Output of a DFT surrogate for known or invented materials (not simulated directly)

(01-11) SnCu2GeS4 surface [P3221]; ML-r2SCAN; E_surf: 0.32 J m-2